Surrogate-model predictions

According to ML-predicted r2SCAN, interstitial O atoms with charge -2 in SiC (3C) has a migration enthalpy of 2.51 eV.
At the estimated HSE06 level, interstitial N diffusion in Al2O3 in R-3c (corundum, charge -1) shows a migration barrier of 2 eV.
At the ML-r2SCAN level, Fe_int^+3 in Ge (diamond-cubic) shows a diffusion barrier of 0.64 eV.
At the ML-estimated HSE06 level, interstitially diffusing Ta with charge +5 in TiO2 in I41/amd (anatase) shows a kinetic barrier to long-range diffusion of 2.41 eV.
According to ML-r2SCAN, Re_i [0] in GaAs in F-43m (zinc-blende) has a migration barrier of 1.06 eV.